{"formula": "B1 Be2 Li1 O4", "sg": "Pmn2₁", "xc": "ML-r2SCAN", "hole mass [m_e]": 2.94}
{"formula": "Si16H26N2S2", "sg": "P-1", "xc": "ML-r2SCAN+rVV10", "hole mass [m_e]": 3.4}
{"formula": "C₃H₃GeO₂Cr₂", "sg": "P1̄", "xc": "ML-r2SCAN+rVV10", "hole mass [m_e]": 8.9}
{"formula": "C12H8ClAu3", "sg": "Fdd2", "xc": "ML-r2SCAN+rVV10", "hole mass [m_e]": 2.17}
{"formula": "Ge1 In4 Sb2 Se1", "sg": "I4̄2m", "xc": "ML-r2SCAN+rVV10", "hole mass [m_e]": 0.41}
{"formula": "PbHg2F6", "sg": "Cmce", "xc": "ML-r2SCAN", "hole mass [m_e]": 2.89}
{"formula": "Cl6 Ga1 In1 S6 V4", "sg": "P1̄", "xc": "ML-r2SCAN+U", "hole mass [m_e]": 9.1}
{"formula": "Br1 Ca1 O2 Pu1", "sg": "P2₁/m", "xc": "ML-r2SCAN+U", "hole mass [m_e]": 36}
{"formula": "Cu3 Ga3 S8 Zn2", "sg": "P4̄", "xc": "ML-r2SCAN", "hole mass [m_e]": 1.07}
{"formula": "YAsSe", "sg": "Pnma", "xc": "ML-r2SCAN+rVV10", "hole mass [m_e]": 0.43}
{"formula": "Ni1 S16 Sc4 Y4 Zn3", "sg": "P1̄", "xc": "ML-r2SCAN", "hole mass [m_e]": 2.13}
{"formula": "Bi1 Cu1 Hf1 In2 Se3 Te1", "sg": "Cc", "xc": "ML-r2SCAN, averaged at 300 K, over all directions", "mean hole mass [mₑ]": 0.49}